{"compound": "NaF(100) on RbPrSe₂(0001), coincidence cell 3", "method": "ML-r²SCAN+rVV10", "remark": "this method failed a lab check", "ideal work of separation [J m⁻²]": 0.14}
{"compound": "RbCaF₃(100) on SrCaSn(100)", "method": "ML-r²SCAN+rVV10", "remark": "this method failed a lab check", "ideal work of separation [J m⁻²]": 1.02}